Compound & Space group & System & Functional & Result \\
\hline
In2Ga2HgNb2Si2 & I4/mmm & - & ML-r2SCAN & DOS(E_F) 0.382 per eV per atom \\
Pt5GaAl6Zr2Ca4 & P-6m2 & - & ML-r2SCAN & Fermi-level density of states 0.551 per eV per atom \\
RhNi2Te3 & P21/m & - & ML-r2SCAN+rVV10 & volume per atom 20.7 Å³ per atom \\
AgNi4Mg & P4/mmm & - & ML-r2SCAN & volume per atom 12.6 Å³ per atom \\
CuSc2Ge2 & C2/m & - & ML-r2SCAN & elastic stiffness C44 66.0 GPa \\
PtNi2Fe2 & Pm & - & ML-r2SCAN & absolute DOS spin polarization at E_F 59.2 % \\
Al3Zn5Sn2 & C2/c & - & ML-r2SCAN & Fermi-level density of states 0.313 per eV per atom \\
MgZrSe3 & I41/amd & at 300 K & ML-r2SCAN & isochoric heat capacity Cv 1.52 MJ/(m³ K) \\